Calculated results with some random noise added

We ran approximate HSE06 on Si on C's site next to interstitial C in 4H-SiC (space group P63mc) (remark: Si_C–C_i(+4) has rearranged away from the named sites; Si_C–C_i(+4) may not be converged) and found that its binding energy of the complex (positive means attraction) for (Si(C)-C(i))^{4+} from Si(C)^{1+} + C(i)^{2+} + h⁺ is 5.32 eV.
When Hf(i) migration in ZrO2 (space group P2_1/c, monoclinic) (monoclinic, 4+ charge state) is calculated with approximate r2SCAN, the migration energy barrier along the [1 0 0] direction is 2.78 eV.
We ran approximate HSE06 on the Y-vacancy pair (Y(Zr)–V(O)) in ordered Hf0.5Zr0.5O2 (space group Pc, monoclinic) (atomically ordered alloy) and found that its binding energy of the complex (positive means attraction) for Fermi energy at the conduction band edge is -0.2 eV.
When the Ca-Hf pair (Ca(Al)–Hf(Al)) in corundum (Al2O3) is calculated with approximate HSE06, the (2+/1+) CTL below the CBM is 7.27 eV.
When the O-O pair (O(N)–O(N)) in sinoite (Si2N2O) is calculated with approximate HSE06 (remark: the host may rearrange around O_N–O_N(0); the host may rearrange around O_N–O_N(-1)), the (0/1−) CTL below the CBM is 1.82 eV.
When the C-W pair (C(O)–W(Hf)) in monoclinic HfO2 (space group P2_1/c, monoclinic) is calculated with approximate HSE06 (remark: some electrons of C_O–W_Hf(-4) may be the host's own; C_O–W_Hf can rearrange into a lower defect), the binding energy of the complex (positive means attraction) for (C(O)-W(Hf))^{4-} from C(O)^{2-} + W(Hf)^{1-} + e⁻ is 0.11 eV.
When Mn(i) migration in Sc2O3 (space group Ia-3, cubic) (bixbyite, 2+ charge state, unpaired electrons: 5) is calculated with approximate r2SCAN, the 3D migration barrier is 1.53 eV.
When Cu on Zn's site next to a vacancy of Zn in wurtzite ZnO (space group P63mc) is calculated with approximate HSE06, the binding energy of the complex (positive means attraction) for (Cu(Zn)-V(Zn))^{2-} from Cu(Zn)^{0} + V(Zn)^{2-} is 0.13 eV.
When the As-vacancy pair (As(Ge)–V(Ge)) in rutile GeO2 is calculated with approximate HSE06 (remark: the host may rearrange around As_Ge–v_Ge(0); As_Ge–v_Ge can rearrange into a lower defect), the (0/2−) CTL above the VBM is 1.01 eV.
When the Hf-F pair (Hf(Si)–F(i)) in quartz (SiO2) (space group P3_221, trigonal) is calculated with approximate HSE06 (remark: the host may rearrange around Hf_Si–F_i(0); Hf_Si–F_i can rearrange into a lower defect; F_i can rearrange into a lower defect), the binding energy of the complex (positive means attraction) for (Hf(Si)-F(i))^{0} from Hf(Si)^{0} + F(i)^{0} is 1.27 eV.
We ran approximate HSE06 on the Ge–vacancy pair (Ge(Si)–V(Si)) in Si-I and found that its (1+/0) CTL above the VBM is 0.25 eV.
When C on N's site next to a vacancy of N in beta-Si3N4 (space group P63/m) is calculated with approximate HSE06, the binding energy of the complex (positive means attraction) for (C(N)-V(N))^{2+} from C(N)^{1+} + V(N)^{1+} is 0.61 eV.